# Neural-network predictions for possibly hypothetical materials

When NiBaS2 (space group P4/nmm, no. 129) is calculated with ML-HSE06, the predicted band gap is 1.01 eV.